amorphous PbO-doped Ta₂O₅ (19.8 mol% PbO) by ML-r2SCAN+rVV10 (remark: a learned potential made the glass) → material density 7.6 g cm⁻³
a-ZnO-HfO₂ (40 mol% HfO₂, balance ZnO) by ML-r2SCAN+rVV10 (remark: a learned potential made the glass) → material density 7.5 g cm⁻³
amorphous La₂O₃/ZrO₂-doped SiO₂ (16.3 mol% La₂O₃ and 2.3 mol% ZrO₂) by ML-r2SCAN+rVV10 (remark: a learned potential made the glass) → material density 3.7 g cm⁻³
a-La₂O₃-MgO (48.1 mol% La₂O₃, balance MgO) by ML-r2SCAN+rVV10 (remark: a learned potential made the glass) → material density 5.5 g cm⁻³
a-Ge₀.₁As₀.₇S₀.₂ by ML-r2SCAN+rVV10 (remark: a learned potential made the glass) → material density 4.2 g cm⁻³
a-Al₀.₇₁Zr₀.₂₉O₁.₃₇N₀.₁₉ by ML-r2SCAN+rVV10 (remark: a learned potential made the glass) → material density 4.0 g cm⁻³
a-Ge₄₃Se₄₂Sb₁₅ by ML-r2SCAN+rVV10 (remark: a learned potential made the glass) → material density 5.0 g cm⁻³
a-ZrO₂-Al₂O₃-TiO₂ (27.7 mol% TiO₂ and 15.6 mol% Al₂O₃, balance ZrO₂) by ML-r2SCAN+rVV10 (remark: a learned potential made the glass) → material density 4.6 g cm⁻³
a-P₂O₅-B₂O₃-SiO₂-MgO (28.2 mol% P₂O₅, 24.4 mol% B₂O₃ and 10.7 mol% MgO, balance SiO₂) by ML-r2SCAN+rVV10 (remark: a learned potential made the glass) → material density 2.3 g cm⁻³
a-Al₂O₃-HfO₂-B₂O₃ (35.9 mol% Al₂O₃ and 20.3 mol% B₂O₃, balance HfO₂) by ML-r2SCAN+rVV10 (remark: a learned potential made the glass) → material density 5.1 g cm⁻³
amorphous Si63La29Ti8 oxide by ML-r2SCAN+rVV10 (remark: a learned potential made the glass) → material density 3.8 g cm⁻³
a-Al₂O₃-B₂O₃-HfO₂ (27.6 mol% HfO₂ and 16.4 mol% B₂O₃, balance Al₂O₃) by ML-r2SCAN+rVV10 (remark: a learned potential made the glass) → material density 4.3 g cm⁻³
a-Ge₄₄Te₃₅Se₂₁ by ML-r2SCAN+rVV10 (remark: a learned potential made the glass) → material density 5.2 g cm⁻³
amorphous Ta₅₂Ni₄₂Al₆ alloy by ML-r²SCAN (remark: a learned potential made the glass) → material density 13.6 g cm⁻³
amorphous Si94Cu6 oxide by ML-r2SCAN+rVV10 (remark: a learned potential made the glass) → material density 2.3 g cm⁻³
amorphous Ga12Se88 by ML-r2SCAN+rVV10 (remark: a learned potential made the glass) → material density 4.3 g cm⁻³
a-Al₂O₃-B₂O₃-La₂O₃ (16 mol% B₂O₃ and 10 mol% La₂O₃, balance Al₂O₃) by ML-r2SCAN+rVV10 (remark: a learned potential made the glass) → material density 3.4 g cm⁻³
amorphous Zr93Sr7 oxide by ML-r2SCAN+rVV10 (remark: a learned potential made the glass) → material density 5.4 g cm⁻³
amorphous Ba47S23Te24Se6 by ML-r2SCAN+rVV10 (remark: a learned potential made the glass) → material density 5.0 g cm⁻³
a-S₃₈Sb₃₇Te₁₇Se₈ by ML-r2SCAN+rVV10 (remark: a learned potential made the glass) → material density 4.7 g cm⁻³
amorphous Co₇₉B₁₇P₄ alloy by ML-r²SCAN (remark: a learned potential made the glass) → material density 8.3 g cm⁻³
amorphous Mn₄₈Ni₄₄Fe₈ alloy by ML-r²SCAN (remark: a learned potential made the glass) → material density 7.4 g cm⁻³
amorphous Nb34Zn34Zr32 oxide by ML-r2SCAN+rVV10 (remark: a learned potential made the glass) → material density 5.2 g cm⁻³
amorphous Nb47Fe53 by ML-r²SCAN (remark: a learned potential made the glass) → material density 8.2 g cm⁻³